Surrogate-model predictions

According to surrogate HSE06, the (Li(Hf)–Y(Hf)) defect complex in m-HfO2 has a binding energy E_b ((Li(Hf)-Y(Hf))^{-2} formed from Li(Hf)^{-1} + Y(Hf)^{-1}, > 0 is attractive) of 0.31 eV.